These calculated values have been blurred a little, so none is exact.

Going by approximate hybrid DFT (HSE06), the binding energy (positive if they attract) (P_Si(+1) + O_i(-1) → P_Si–O_i(0)) for a complex of a P dopant on a Si site and interstitial O in beta-Si3N4 should be 0.90 eV.
The approximate HSE06 + SOC hole barrier from the first layer into the second for an AlxGa1−xSb (x = 0.9375)/InAs1−xPx (x = 0.125) heterostructure, coherently strained to (110)-oriented InAs is 0.70 eV.
With the approximate DFT (r2SCAN) functional, the free energy of segregation to grain boundaries for Sn-doped Au at 500 K works out to -0.52 eV.
If approximate r2SCAN+rVV10 with HSE06 band edges is used for monolayer HfS3 stacked on monolayer GeS (remark: this method failed a lab check: barrier for holes), the resulting hole barrier from the lower sheet into the upper is 0.80 eV.
Evaluating the segregation energy (from the interior of GaAs) for Zn substituting for Ga or In at the In0.25Ga0.75As/GaAs(001) interface (0.78×10¹⁴ per cm²) with approximate DFT (r2SCAN) gives about -0.1 eV.
Based on approximate hybrid DFT (HSE06), the transition level above valence band (-1/-2) for B on Si's site next to N on O's site in Si2N2O (Cmc21) is estimated at about 3.65 eV.
In this work, the transition level below conduction band (0/-1) for a complex of an O dopant on a N site and a N vacancy in β-Si3N4 at the approximate hybrid DFT (HSE06) level is 2.2 eV.
Approximate r2SCAN+rVV10 with HSE06 band edges valence offset (film less substrate) for R-3c InF3(10-11) on I-42d CuBS2(101): -5.15 eV.
Approximate DFT (r2SCAN) puts the metastable transition level above valence band (+1/0) for a complex of a B dopant on a Si site and a F dopant on a C site in 4H-SiC (No. 186) at 0.98 eV.
Our approximate hybrid DFT (HSE06) estimate of the shift of the band offsets (InAs less GaSb) for InAs on (001) GaSb with N substitution for Sb at the interface (1.33×10¹⁴ per cm²) is 0.11 eV.
Next is P for Si in plane 5 (site 3, with 1 Ge and 3 Si as neighbours) at a contact of amorphous Ti0.50(Si,Ge)0.50 on Si0.5Ge0.5, wide sample 3, where approximate r2SCAN (VASP, relaxed, k points: 3) puts the shift of the electron barrier at about -0.3 eV.
For a complex of a La dopant on a Zr site and a N dopant on an O site in zircon (ZrSiO4), the transition level above valence band (+1/0) at the approximate PBE0 level of theory is 1.7 eV.
For a complex of a B dopant on a Si site and a La dopant on a Hf site in HfSiO4 (No. 141) (remark: the host may rearrange around B_Si–La_Hf(+1)), we find the approximate hybrid DFT (HSE06) transition level below conduction band (+1/0) to be about 7.2 eV.
